Surrogate-model predictions for possibly hypothetical materials (not first-principles results):

[ML-r²SCAN+U shifted to the HSE06 gap] orthorhombic FeAgZn₂Mg₂O₆ [Pmc2₁]: photovoltaic efficiency limit of a 0.5 μm film from direct optical transitions = 4.4 %
[ML-r²SCAN shifted to the HSE06 gap] trigonal lithium gadolinium phosphide (Li₃GdP₂) [P3̄m1]: photovoltaic efficiency limit of a 0.5 μm film from direct optical transitions = 10.6 %
[ML-r²SCAN+rVV10 shifted to the HSE06 gap] Sr3PbF8 [C2]: photovoltaic efficiency limit of a 0.5 μm film from direct optical transitions = 0.0 %
[ML-r²SCAN shifted to the HSE06 gap] CaCrF6 [R-3]: photovoltaic efficiency limit of a 0.5 μm film from direct optical transitions = 1.3 %